ML estimates for possibly hypothetical materials:

When the (10-14) surface of Na4SrP2 (space group R-3m) is calculated with ML-r2SCAN+rVV10, the estimated E_gap at the surface is 1.17 eV. When the (101) surface of Li2Pb2CuB4O10 (space group C2/c) is calculated with ML-r²SCAN, the estimated E_gap at the surface is 1.44 eV. We ran ML-r2SCAN+rVV10 on the monoclinic Sn₂Be₂SbAs₃(100) surface (space group C2, No. 5) and found that its estimated E_gap at the surface is 0.39 eV. We ran ML-r²SCAN on the rhombohedral HgBa₂B₆O₁₂(101̄4) surface (space group R3̄c, No. 167) and found that its estimated E_gap at the surface is 2.93 eV. When the (310) surface of LaTi2AgO6 (space group Imm2) is calculated with ML-r²SCAN, the estimated E_gap at the surface is 2.08 eV. When the (010) surface of Sr2Si5N8 (space group Pmn21) is calculated with ML-r²SCAN, the estimated E_gap at the surface is 1.66 eV. We ran ML-r²SCAN on the (100) surface of tetragonal Cs₂ZnV₂O₇ (cesium zinc vanadium oxide) (space group P4̄2₁m, No. 113) and found that its estimated E_gap at the surface is 3.42 eV. We ran ML-r²SCAN on the tetragonal CaSiP₂(110) surface (space group I4̄2d, No. 122) and found that its estimated E_gap at the surface is 1.23 eV. We ran ML-r²SCAN on the (101) surface of HoAsO4 (space group I41/a) (remark: 4f levels left out) and found that its estimated E_gap at the surface is 4.43 eV. When the tetragonal strontium fluorochloride(103) surface (space group P4/nmm, No. 129) is calculated with ML-r²SCAN, the estimated E_gap at the surface is 5.75 eV. We ran ML-r²SCAN on the tetragonal Ga₆TaSr₄NaO₁₆(112) surface (space group I4₁/a, No. 88) and found that its estimated E_gap at the surface is 2.55 eV. We ran ML-r2SCAN+rVV10 on the monoclinic Ge₂NCl₅(010) surface (space group P2₁/c, No. 14) and found that its estimated E_gap at the surface is 4.13 eV. We ran ML-r²SCAN on the (010) surface of Sr(BH4)2 (space group Fddd) and found that its estimated E_gap at the surface is 5.61 eV. When the monoclinic yttrium oxide(101̄) surface (space group C2/m, No. 12) is calculated with ML-r²SCAN, the estimated E_gap at the surface is 4.34 eV. We ran ML-r²SCAN on the cubic calcium oxide(331) surface (space group Fm3̄m, No. 225) and found that its estimated E_gap at the surface is 3.17 eV. When the (102) surface of tetragonal Ti₂Pd₂InP (titanium palladium indium phosphide) (space group I4̄2d, No. 122) is calculated with ML-r²SCAN, the estimated E_gap at the surface is 0.17 eV. We ran ML-r2SCAN+rVV10 on the monoclinic SnGeS₂(102̄) surface (space group P2₁/m, No. 11) and found that its estimated E_gap at the surface is 1.05 eV. We ran ML-r2SCAN+U on the (021) surface of monoclinic Ba₄Pu₃O₁₀ (barium plutonium oxide) (space group C2/m, No. 12) and found that its estimated E_gap at the surface is 0.98 eV. When the (001) surface of PH16Ge8O2Br2 (space group P-1) is calculated with ML-r2SCAN+rVV10, the estimated E_gap at the surface is 3.00 eV. When the monoclinic potassium plumbite(312̄) surface (space group C2/c, No. 15) is calculated with ML-r²SCAN, the estimated E_gap at the surface is 2.06 eV. We ran ML-r²SCAN on the orthorhombic LiBrO₃(100) surface (space group Pna2₁, No. 33) and found that its estimated E_gap at the surface is 4.99 eV. We ran ML-r2SCAN+U on the monoclinic CaMnP₂O₈(001) surface (space group C2/m, No. 12) and found that its estimated E_gap at the surface is 1.86 eV. We ran ML-r²SCAN on the monoclinic WHgO₃F₂(001) surface (space group P2₁/m, No. 11) and found that its estimated E_gap at the surface is 3.38 eV. We ran ML-r2SCAN+U on the monoclinic CoBaGe₂O₆(010) surface (space group C2/c, No. 15) and found that its estimated E_gap at the surface is 2.69 eV. When the (100) surface of monoclinic La₆Al₁₁TaO₂₈ (lanthanum aluminum tantalum oxide) (space group C2, No. 5) is calculated with ML-r2SCAN+U, the estimated E_gap at the surface is 3.58 eV. When the (100) surface of cubic Tl₂MnF₆ (thallium manganese fluoride) (space group Fm3̄m, No. 225) is calculated with ML-r2SCAN+U, the estimated E_gap at the surface is 2.66 eV. We ran ML-r2SCAN+rVV10 on the rhombohedral GaZnSbS(112̄0) surface (space group R3m, No. 160) and found that its estimated E_gap at the surface is 0.55 eV. We ran ML-r2SCAN+rVV10 on the (001) surface of Tl2HgSnS4 (space group I-42m) and found that its estimated E_gap at the surface is 1.00 eV. When the (101̄0) surface of rhombohedral ZrSrF₆ (zirconium strontium fluoride) (space group R3̄, No. 148) is calculated with ML-r2SCAN+U, the estimated E_gap at the surface is 7.01 eV. We ran ML-r²SCAN on the hexagonal zinc sulfide(112̄0) surface (space group P6₃mc, No. 186) and found that its estimated E_gap at the surface is 2.69 eV. When the (010) surface of Cs4NbSbS3 (space group Aem2) is calculated with ML-r²SCAN, the estimated E_gap at the surface is 1.46 eV. We ran ML-r2SCAN+rVV10 on the (001) surface of tetragonal MgZnTe₂ (magnesium zinc telluride) (space group P4̄m2, No. 115) and found that its estimated E_gap at the surface is 2.00 eV.